A fitted model's guesses for possibly hypothetical materials.

ML-r2SCAN meta-GGA gives AgAu4In in C2/m a longitudinal sound velocity of 3.10 km/s.
ML-r2SCAN+rVV10 predicts that LiSbSeS in Cc has a longitudinal sound velocity of 3.16 km/s.